{"formula": "Li2TiIn2Co4F18", "sg": "#1", "xc": "ML-r2SCAN+U+rVV10", "energy of formation [eV per atom]": -2.70}